Estimated by a model fitted to DFT

Q: What does ML-HSE06 give for the O_{i}–N_{O} center in alpha-quartz silica?
A: The binding energy of the complex ((N_{O}–O_{i}) (q = 0) formed from N_{O} (q = 0) + O_{i} (q = 0), positive = bound) is 2.02 eV.

Task: estimate the estimated HSE06 result for Ba on Mo's site next to interstitial Be in 2H-MoS2 (space group P63/mmc).
Answer: binding energy of the complex ((Ba_{Mo}–Be_{i}) (q = 0) formed from Ba_{Mo} (q = -2) + Be_{i} (q = +2), positive = bound) 2.03 eV

Q: What does ML-estimated HSE06 give for the Si_{Sn}–I_{O} center in α-tin monoxide (space group #129)?
A: The binding energy of the complex ((I_{O}–Si_{Sn}) (q = +1) formed from I_{O} (q = +1) + Si_{Sn} (q = 0), positive = bound) is 0.3 eV.

Q: What does ML-HSE06 give for Cl on N's site next to Mn on Ga's site in wurtzite GaN (space group P63mc)?
A: The binding energy of the complex (neutral pair from neutral constituents, positive = bound) is 2.79 eV.

Q: What does surrogate HSE06 give for the V_{N}–Ta_{Al} center in AlN (aluminum nitride)?
A: The binding energy of the complex (Fermi energy at the conduction band edge, positive = bound) is 3.32 eV.

Q: What does estimated HSE06 give for the O_{i}–As_{C} center in C (carbon) (space group #227)?
A: The binding energy of the complex ((As_{C}–O_{i}) (q = -1) formed from As_{C} (q = +1) + O_{i} (q = -2), positive = bound) is 2.92 eV.

Q: What does estimated HSE06 give for the K_{i}–La_{Zr} center in monoclinic zirconia (space group #14)?
A: The binding energy of the complex ((La_{Zr}–K_{i}) (q = +2) formed from La_{Zr} (q = +1) + K_{i} (q = +1), positive = bound) is 0.18 eV.

Q: What does estimated HSE06 give for the K_{i}–Mg_{B} center in h-boron nitride?
A: The binding energy of the complex ((Mg_{B}–K_{i}) (q = +2) formed from Mg_{B} (q = +1) + K_{i} (q = +1), positive = bound) is 0.5 eV.

Task: estimate the ML-estimated HSE06 result for S on N's site next to interstitial Na in Si2N2O (space group Cmc21).
Answer: binding energy of the complex ((S_{N}–Na_{i}) (q = +2) formed from S_{N} (q = +1) + Na_{i} (q = +1), positive = bound) -0.75 eV

Task: estimate the estimated HSE06 result for La on Ge's site next to a vacancy of Ge in alpha-quartz GeO2 (space group P3121).
Answer: binding energy of the complex ((La_{Ge}–V_{Ge}) (q = -2) formed from La_{Ge} (q = -1) + V_{Ge} (q = -1), positive = bound) 2.63 eV

Q: What does ML-HSE06 give for the N_{i}–K_{Ga} center in monoclinic gallium oxide?
A: The binding energy of the complex ((K_{Ga}–N_{i}) (q = -1) formed from K_{Ga} (q = -2) + N_{i} (q = +1), positive = bound) is 1.49 eV.

Q: What does estimated HSE06 give for the N_{O}–I_{O} center in HfZrO4 (HZO) (space group #7) (modeled as an ordered alloy)?
A: The binding energy of the complex ((I_{O}–N_{O}) (q = +6) formed from I_{O} (q = +1) + N_{O} (q = +5), positive = bound) is 0.09 eV.

Task: estimate the estimated HSE06 result for the N_{i}–S_{As} center in GaAs (gallium arsenide).
Answer: binding energy of the complex ((S_{As}–N_{i}) (q = +1) formed from S_{As} (q = +1) + N_{i} (q = 0), positive = bound) 0.24 eV

Q: What does surrogate HSE06 give for the V_{O}–Ta_{Al} center in α-alumina (space group #167)?
A: The binding energy of the complex (Fermi energy at the conduction band edge, positive = bound) is 2.88 eV.

Task: estimate the estimated HSE06 result for the Na_{Zn}–Ge_{Zn} center in InGaZnO4 (IGZO) (space group #10) (modeled as an ordered alloy).
Answer: binding energy of the complex ((Ge_{Zn}–Na_{Zn}) (q = +1) formed from Ge_{Zn} (q = +2) + Na_{Zn} (q = -1), positive = bound) 0.81 eV

Q: What does ML-predicted HSE06 give for the Cr_{i}–F_{O} center in monoclinic hafnium oxide?
A: The binding energy of the complex ((F_{O}–Cr_{i}) (q = +5) formed from F_{O} (q = +1) + Cr_{i} (q = +4), positive = bound) is -0.84 eV.

Task: estimate the ML-estimated HSE06 result for As on Si's site next to vanadium (V, which isn't a vacancy) on Si's site in zinc-blende SiGe (space group F-43m) (an ordered alloy).
Answer: binding energy of the complex ((As_{Si}–vanadium_{Si}) (q = +1) formed from As_{Si} (q = +1) + vanadium_{Si} (q = 0), positive = bound) 0.06 eV

Task: estimate the ML-HSE06 result for Zr on B's site next to interstitial K in cubic BAs (space group F-43m).
Answer: binding energy of the complex ((Zr_{B}–K_{i}) (q = 0) formed from Zr_{B} (q = +1) + K_{i} (q = +1) + 2 e⁻, positive = bound) 0.13 eV

Q: What does estimated HSE06 give for the Pt_{C}–B_{Si} center in 4H-silicon carbide?
A: The binding energy of the complex (Fermi energy at the conduction band edge, positive = bound) is 0.49 eV.

Task: estimate the surrogate HSE06 result for the Mo_{In}–C_{As} center in CuAu-I ordered GaInAs2 (modeled as an ordered alloy).
Answer: binding energy of the complex ((C_{As}–Mo_{In}) (q = 0) formed from C_{As} (q = -1) + Mo_{In} (q = +1), positive = bound) 0.3 eV

Task: estimate the ML-predicted HSE06 result for Be on Ga's site next to interstitial F in zinc-blende GaSb (space group F-43m).
Answer: binding energy of the complex ((Be_{Ga}–F_{i}) (q = -2) formed from Be_{Ga} (q = -1) + F_{i} (q = -1), positive = bound) -0.19 eV

Task: estimate the ML-estimated HSE06 result for the S_{O}–Ge_{In} center in bixbyite indium oxide.
Answer: binding energy of the complex (Fermi energy at mid-gap, positive = bound) -0.08 eV

Q: What does surrogate HSE06 give for interstitial K next to interstitial Na in rutile TiO2 (space group P42/mnm)?
A: The binding energy of the complex (Fermi energy at mid-gap, positive = bound) is 0 eV.

Q: What does estimated HSE06 give for Si on Zn's site next to interstitial C in wurtzite ZnO (space group P63mc)?
A: The binding energy of the complex (Fermi energy at the valence band edge, positive = bound) is -1.8 eV.